B2W2O7 (No. 88) | ML-r2SCAN+U | C11: 450 GPa
RbK2TaO8 (No. 121) | ML-DFT-HSE06 | predicted minimum direct band gap: 5.51 eV
CeB12As2 (No. 15), at 300 K | ML-DFT-r2SCAN | κ_lat (grain size 100 nm): 12.5 W m⁻¹ K⁻¹
ZrSmNaSe2O8 (No. 1) | ML-DFT-r2SCAN | C33: 105 GPa
SnTi5 (No. 65) | ML-DFT-r2SCAN | C44: 79.7 GPa
Cd4MgTe5 (No. 156) | ML-DFT-r2SCAN | band strength A of the most intense IR absorption: 515 km/mol
Ga2In7 (No. 162) | ML-DFT-r2SCAN | C11: 53 GPa
Ru2I5Br (No. 38) | ML-r2SCAN+rVV10 | solar-weighted absorptance of an optically thick sample: 70.2 %
YCu5 on GaAs(110) | ML-r2SCAN with HSE06 band edges (remark: this method failed a lab check) | EF − Ev at the interface: 0.72 eV
MnCr2O8 (Cmc21), at 300 K | ML-DFT-r2SCAN | κ_lat (grain size 100 nm): 3.02 W m⁻¹ K⁻¹
Ag4La5Ca (No. 123) | ML-DFT-r2SCAN | lowest free-carrier plasma energy: 2.17 eV
Rb3GdTa2O8 (No. 11) | ML-DFT-r2SCAN | Pugh ratio (K/G): 2.15
TaScSr2O6 (No. 87) | ML-DFT-r2SCAN | F_vib(298 K): 24 meV per atom
Pd4MgBa (No. 44) | ML-DFT-r2SCAN | interband part of Im ε(ω) at a photon energy of 1.25 eV: 23.7
Ni4Nb5Si4 (No. 87), neutral nickel vacancy, Ni-rich | ML-DFT-r2SCAN | formation energy before relaxation: 2.11 eV
YC2ScO6 (No. 146) | ML-DFT-r2SCAN | maximum longitudinal piezoelectric strain constant: 4.5 pC/N